Rough figures, taken from calculations and perturbed at random

## InGaZnO4 in P2/m, complex of the Zn vacancy and W occupying one In site at nearest-neighbour separation, an ordered alloy
approximate HSE06 results
+1/0 level relative to the VBM: 2.1 eV

## wurtzite GaN in P63mc, Ca on Ga's site next to interstitial Li
approximate HSE06 results
+1/0 level relative to the VBM: -0.07 eV

## β-Ga2O3, Ti_Ga-O_i complex
approximate HSE06 results
+1/-1 ionization level above the VBM: 1.8 eV

## c-BN, complex of a missing N atom and a H atom at an interstitial site
approximate HSE06 results
remark: the atom fills the vacancy; v_N–H_i can rearrange into a lower defect
transition level above valence band (+2/+1): 2.99 eV

## monoclinic ZrO2, complex of Hf at a Zr site and a V_Zr vacancy
approximate HSE06 results
remark: the host may rearrange around Hf_Zr–v_Zr(-1); Hf_Zr–v_Zr can rearrange into a lower defect
thermodynamic -1/-4 level above the valence band: 1.77 eV

## o-HfO2 in Pca21, Ti on Hf's site next to a vacancy of Hf
approximate HSE06 results
remark: Ti_Hf–v_Hf(-4) may not be converged; Ti_Hf–v_Hf can rearrange into a lower defect
transition level above valence band (-2/-4): 1.89 eV

## θ-Al2O3 in C2/m, Al monovacancy immediately neighbouring the Ga-on-Al substitution
approximate HSE06 results
0/-1 ionization level above the VBM: 1.45 eV

## zinc-blende GaP, vacant Ga site with the P monovacancy as its nearest neighbour
approximate HSE06 results
-2/-3 level relative to the VBM: 2.17 eV